Within ML-r2SCAN, a (0001)-oriented surface of trigonal Nb2NPd2 (P-3m1) is found to have a WF of 4.30 eV. Within ML-r2SCAN, triclinic titanium gold antimonide (Ti2Au4Sb) (P-1) is found to have a Drude plasma energy ħΩ_p of 2.49 eV.